amorphous 51.4HfO2–23ZrO2–9.3La2O3–16.4TiO2 (mol%) was studied in ML-r2SCAN with HSE06's shift (remark: a learned potential made the glass; this method failed a lab check), where its estimated Tauc band gap equals 4.5 eV. amorphous 40.6Ta2O5–15.6Al2O3–25HfO2–18.8SiO2 (mol%) was studied in ML-r2SCAN with HSE06's shift (remark: a learned potential made the glass; this method failed a lab check), where its estimated Tauc band gap equals 4.9 eV. amorphous Fe73Y27 oxynitride with 28% N was studied in ML-r2SCAN with HSE06's shift (remark: a learned potential made the glass; this method failed a lab check), where its estimated Tauc band gap equals 3.3 eV. amorphous Si59Bi29Co7Mg5 oxide was studied in ML-r2SCAN with HSE06's shift (remark: a learned potential made the glass; this method failed a lab check), where its estimated Tauc band gap equals 4.4 eV. Within ML-r2SCAN with HSE06's shift, a-Ga18Ge17S55Se10 (remark: a learned potential made the glass; this method failed a lab check) is found to have an estimated Tauc band gap of 2.2 eV. Within ML-r2SCAN with HSE06's shift, a-Si0.54Ba0.33Hf0.13O1.174N0.331 (remark: a learned potential made the glass; this method failed a lab check) is found to have an estimated Tauc band gap of 4.7 eV. Within ML-r2SCAN with HSE06's shift, a-Ge26In21Se43Te10 (remark: a learned potential made the glass; this method failed a lab check) is found to have an estimated Tauc band gap of 0.7 eV. amorphous 67SiO2–27ZnO–6TiO2 (mol%) was studied in ML-r2SCAN with HSE06's shift (remark: a learned potential made the glass; this method failed a lab check), where its estimated Tauc band gap equals 4.6 eV. Within ML-r2SCAN with HSE06's shift, amorphous Hf71Si16Ta13 oxide (remark: a learned potential made the glass; this method failed a lab check) is found to have an estimated Tauc band gap of 5.2 eV. amorphous Sb45Sn22Al19Zr14 oxide was studied in ML-r2SCAN with HSE06's shift (remark: a learned potential made the glass; this method failed a lab check), where its estimated Tauc band gap equals 3.3 eV. Within ML-r2SCAN with HSE06's shift, a-Ge58As12Te30 (remark: a learned potential made the glass; this method failed a lab check) is found to have an estimated Tauc band gap of 0.3 eV. Within ML-r2SCAN with HSE06's shift, amorphous 65.8SiO2–25.2Na2O–3.9P2O5–5.2BaO (mol%) (remark: a learned potential made the glass; this method failed a lab check) is found to have an estimated Tauc band gap of 5.8 eV. amorphous Ti24Te54S22 was studied in ML-r2SCAN with HSE06's shift (remark: a learned potential made the glass; this method failed a lab check), where its estimated Tauc band gap equals 1.0 eV. amorphous Hf65C27Y8 oxide was studied in ML-r2SCAN with HSE06's shift (remark: a learned potential made the glass; this method failed a lab check), where its estimated Tauc band gap equals 5.4 eV. amorphous Si29Se60Te11 was studied in ML-r2SCAN with HSE06's shift (remark: a learned potential made the glass; this method failed a lab check), where its estimated Tauc band gap equals 2.0 eV. Within ML-r2SCAN with HSE06's shift, a-Al0.65Zr0.35O0.67N0.67 (remark: a learned potential made the glass; this method failed a lab check) is found to have an estimated Tauc band gap of 3.6 eV. a-Sb19In8Se73 was studied in ML-r2SCAN with HSE06's shift (remark: a learned potential made the glass; this method failed a lab check), where its estimated Tauc band gap equals 1.2 eV. amorphous 32.4La2O3–62.1SnO2–5.5Nb2O5 (mol%) was studied in ML-r2SCAN with HSE06's shift (remark: a learned potential made the glass; this method failed a lab check), where its estimated Tauc band gap equals 3.9 eV. a-Ge20Te68S12 was studied in ML-r2SCAN with HSE06's shift (remark: a learned potential made the glass; this method failed a lab check), where its estimated Tauc band gap equals 0.7 eV. amorphous 46.9CaO–38.9SiO2–14.3B2O3 (mol%) was studied in ML-r2SCAN with HSE06's shift (remark: a learned potential made the glass; this method failed a lab check), where its estimated Tauc band gap equals 6.5 eV. Within ML-r2SCAN with HSE06's shift, amorphous 81.5ZrO2–5.8La2O3–12.7SiO2 (mol%) (remark: a learned potential made the glass; this method failed a lab check) is found to have an estimated Tauc band gap of 5.2 eV. amorphous Fe80Zr20 oxynitride with 50% N was studied in ML-r2SCAN with HSE06's shift (remark: a learned potential made the glass; this method failed a lab check), where its estimated Tauc band gap equals 2.9 eV. a-Si20Se41Te39 was studied in ML-r2SCAN with HSE06's shift (remark: a learned potential made the glass; this method failed a lab check), where its estimated Tauc band gap equals 1.1 eV. amorphous Si54Ta46 oxide was studied in ML-r2SCAN with HSE06's shift (remark: a learned potential made the glass; this method failed a lab check), where its estimated Tauc band gap equals 5.1 eV.